| crystal | symmetry | theory | remark | predicted min. direct gap [eV] |
|---|---|---|---|---|
| Lu2CuGe2O8 | #8 | ML-r²SCAN+U | - | 2.4 |
| OsSbP | Pmn21 | ML-DFT-HSE06 | - | 1.4 |
| Na3YO6 | #164 | ML-DFT-r2SCAN | - | 2.7 |
| SrNdGaO4 | #39 | ML-HSEsol | 4f levels left out | 5.3 |